Output of a DFT surrogate for real and hypothetical materials (not calculations):

[ML-HSE06, on the structure from r2SCAN+U] orthorhombic Sm₂TiO₅: high-frequency dielectric constant = 3.93
[ML-r²SCAN] Rb₂ScGe₆BiSe₅S₅ (P1̄): optical dielectric constant calculated with r2SCAN = 8.1
[ML-r²SCAN] Ca2CdAs2 (Cm): high-frequency dielectric constant = 9.4
[ML-r²SCAN] Pb₂Bi₂Te₂Se₃ (P3̄m1): optical dielectric constant calculated with r2SCAN = 19.8
[ML-r2SCAN and HSE06] Ba₂CuMoO₆ (I4/mmm): high-frequency dielectric constant = 4.96
[ML-r2SCANh] CaPbTi₂O₆ (Amm2): high-frequency dielectric constant = 4.98
[ML-HSE06] quadruple perovskite YMn₃Al₄O₁₂: high-frequency dielectric constant = 4.24
[ML-r²SCAN] Li₃La₂Mg₃B₃N₈ (I4̄m2): optical dielectric constant calculated with r2SCAN = 4.80
[ML-r²SCAN] defect chalcopyrite MgGa₂Se₄: optical dielectric constant calculated with r2SCAN = 5.82
[ML-HSE06, on the structure from r2SCAN+U] CoSnTa₂O₈ (Cmmm): high-frequency dielectric constant = 4.60
[ML-r²SCAN] CsRbSeF₆ (Pnma): optical dielectric constant calculated with r2SCAN = 2.22
[ML-r2SCAN and r2SCAN+rVV10] RbCeTeS (R3m): high-frequency dielectric constant = 5.14
[ML-HSE06] Zn₂PdF₈ (C2/m): high-frequency dielectric constant = 2.84
[ML-HSE06] Cd2PdO4 (Pbam): high-frequency dielectric constant = 6.21
[ML-r²SCAN] Y₂₄CrMo₇N₄₀ (P1̄): high-frequency dielectric constant = 7.88
[ML-r²SCAN] MgHg₂H₂S (Pn3̄): high-frequency dielectric constant = 8.1
[ML-HSE06] PbBi12O20 (Pmn21): high-frequency dielectric constant = 5.50
[ML-r²SCAN] Hf4TiGe3O16 (P2/c): high-frequency dielectric constant = 4.58
[ML-r2SCAN+U and HSE06] Sr₃NdV₂O₉ (C2): high-frequency dielectric constant = 4.37
[ML-r2SCAN+U and HSE06] Co₂VO₃(AsO₄) (Cm): high-frequency dielectric constant = 4.10
[ML-r²SCAN] ScAl(BO₃)₂ (R3̄): high-frequency dielectric constant = 3.37
[ML-HSE06] SbCuTe₂ (P3m1): high-frequency dielectric constant = 26.0
[ML-r²SCAN] InTi₂TaO₈ (P2/m): optical dielectric constant calculated with r2SCAN = 5.64
[ML-r²SCAN] Ba₃Be₄Si₄B₄O₂₁ (Pmn2₁): high-frequency dielectric constant = 2.96